Rough figures, taken from calculations and perturbed at random

approximate HSE06 predicts that B on Si's site next to Mg on Si's site in alpha-quartz SiO2 (remark: the host may rearrange around Mg_Si(0)) has a binding energy in the neutral charge state of 2.62 eV.

approximate r2SCAN gives Cl_i(-1) in GaP (zinc-blende) a diffusion barrier (in all three dimensions) of 0.63 eV.

approximate HSE06 predicts that beryllium in place of one aluminum atom beside boron on the aluminum site in 2H-AlN has an energy of the 0/-1 transition above the valence band top of 2.13 eV.

approximate HSE06 gives the 1NN complex of a vacant Si site with the C vacancy in 4H-SiC a transition level above valence band (-1/-2) of 2.23 eV.

approximate r2SCAN gives interstitially diffusing Br [+1] in La2O3 in P-3m1 (hexagonal) an activation energy for migration (within the (0 0 1) plane) of 2.87 eV.

approximate HSE06 gives a complex of aluminum at a hafnium site and tantalum in place of one hafnium atom in Hf0.5Zr0.5O2 in hafnia's polar orthorhombic form, with Hf and Zr in alternate (001) planes a binding energy (positive if they attract) (Al_Hf(-1) + Ta_Hf(-1) → Al_Hf–Ta_Hf(-2)) of -0.25 eV.

approximate HSE06 gives migration of interstitial Ni in BeO in P63mc (wurtzite, charge 0) a migration barrier (within the (0 0 1) plane) of 0.16 eV.

approximate HSE06 gives C on O's site next to Sr on Hf's site in polar orthorhombic HfO2 a binding energy associated with C_O(+1) + Sr_Hf(-2) → C_O–Sr_Hf(-1) of 1.23 eV.

approximate HSE06 predicts that a complex of one Hf atom in place of a host In atom and an interstitial F atom at nearest-neighbour separation in InGaZnO4 in P2/m (an ordered alloy) (remark: the host may rearrange around Hf_In–F_i(+1); Hf_In–F_i can rearrange into a lower defect; F_i can rearrange into a lower defect) has a binding energy of the complex formed via Hf_In(+1) + F_i(0) → Hf_In–F_i(+1) of -0.09 eV.

approximate r2SCAN predicts that the interstitial Fe atom, q = 0 in SiGe (ordered zinc-blende, unpaired electrons: 2) (remark: The search reached its limit of time before it had tried every likely hop, so a lower path is likelier than usual) has an activation energy for migration (in all three dimensions) of 0.77 eV.

approximate HSE06 predicts that the nearest-neighbour configuration of Fe occupying one Ga site and As on the N sublattice in wurtzite GaN has a ε(0/-1) measured down from the conduction band edge of -0.12 eV.

approximate HSE06 predicts that a F interstitial beside a Bi_Si substitution in diamond cubic Si in Fd-3m has a reaction energy gain for Bi_Si(+1) + F_i(+1) → Bi_Si–F_i(+2) of -0.24 eV.

approximate HSE06 predicts that a nearest-neighbor pair of substitutional hafnium on the aluminum sublattice and carbon replacing an aluminum atom in corundum (Al2O3) (remark: C_Al–Hf_Al(-4) can rearrange into a lower defect; C_Al–Hf_Al(-4) has rearranged away from the named sites; the host may rearrange around C_Al–Hf_Al(-4); C_Al–Hf_Al(-4) may not be converged; the host may rearrange around C_Al(-3)) has an energy lowering upon pairing, C_Al(-3) + Hf_Al(-1) → C_Al–Hf_Al(-4) of 3.44 eV.

approximate HSE06 gives C on O's site next to Sn on In's site in bixbyite In2O3 in Ia-3 (remark: C_O–Sn_In(+5) may not be converged) a transition level below conduction band (+5/+2) of 0.45 eV.

approximate HSE06 predicts that diffusing Ta interstitials carrying total charge +4 in InP (zinc-blende, unpaired electrons: 1) has a hopping barrier for long-range diffusion (in all three dimensions) of 1.9 eV.

approximate HSE06 predicts that lithium in place of one zinc atom next to a missing zinc atom in wurtzite ZnO in P63mc (remark: Li_Zn probably holds its hole too weakly here) has a binding energy (positive if they attract) (Li_Zn(-1) + v_Zn(-1) → Li_Zn–v_Zn(-2)) of 0.38 eV.

approximate HSE06 gives C substituting for O next to In on the Ga site in β-Ga2O3 in C2/m a -1/-2 charge-state transition energy above the VBM of 3.85 eV.

approximate HSE06 gives a Ga_Sb substitution paired with a H_i interstitial in zinc-blende GaSb a binding energy with the Fermi level at mid-gap of 1.53 eV.

approximate HSE06 predicts that a complex of Ti at a site normally held by Si and the Si_N substitutional defect at nearest-neighbour separation in β-Si3N4 in P63/m has a binding energy with pair and constituents neutral of 1.54 eV.

approximate HSE06 predicts that a complex of gallium substituting for arsenic and tin in place of one gallium atom in zinc-blende GaAs (remark: Ga_As–Sn_Ga(+1) can rearrange into a lower defect) has a binding energy of the complex formed via Ga_As(0) + Sn_Ga(+1) → Ga_As–Sn_Ga(+1) of 0.35 eV.

approximate r2SCAN gives migration of interstitial C in MgO in Fm-3m (rock-salt, charge +4) a migration barrier (in all three dimensions) of 2.81 eV.

approximate HSE06 predicts that substitutional Si on the B site and substitutional O on the N site on neighbouring sites in bulk hexagonal BN (remark: O_N–Si_B(-2) may not be converged) has a 0/-2 charge-state transition energy above the VBM of 5.37 eV.

approximate HSE06 predicts that the H_i defect in the first coordination shell of an empty W lattice site in 2H-WS2 in P63/mmc has a binding energy associated with v_W(-2) + H_i(+1) → v_W–H_i(-1) of 2.7 eV.

approximate HSE06 gives a vacancy left by a missing C atom adjacent to a vacancy on the C sublattice in cubic diamond (C) a binding energy (positive if they attract) (between neutral defects) of 4.38 eV.